Machine-learning estimates, not calculations

1. film of cubic titanium nitride (100) on trigonal magnesium chloride (0001): estimated r2SCAN+rVV10 (remark: this method failed a lab check: work of separation) interfacial work of separation 0.4 J/m²
2. film of hexagonal tungsten carbide (10-10) on C15 NdMg₂ (100): estimated r2SCAN+rVV10 interfacial work of separation 3.29 J/m²
3. film of L12 ScRh₃ (111) on orthorhombic ruthenium diantimonide (101): estimated r2SCAN+rVV10 (remark: this method failed a lab check: work of separation) interfacial work of separation 3.06 J/m²
4. P63/mmc Nb2GaC(0001) on Cmc21 Bi2SiO5(100): estimated r2SCAN+rVV10 (remark: this method failed a lab check: work of separation) interfacial work of separation 4.27 J/m²
5. film of tetragonal iron platinum (001) on monoclinic Co₂Al₉ (011): estimated r2SCAN+rVV10 interfacial work of separation 4.44 J/m²
6. film of cubic YPd₃ (100) on tetragonal Cu₂HgGeS₄ (001): estimated r2SCAN+rVV10 (remark: this method failed a lab check: work of separation) interfacial work of separation 2.44 J/m²
7. strontium (111)/CrB-structured vanadium monoboride (101) interface: estimated r2SCAN+rVV10 (remark: this method has passed no lab check, and failed one on pairs that react) interfacial work of separation 2.13 J/m²
8. film of hexagonal zinc (0001) on orthorhombic IrGe (011): estimated r2SCAN+rVV10 interfacial work of separation 1.91 J/m²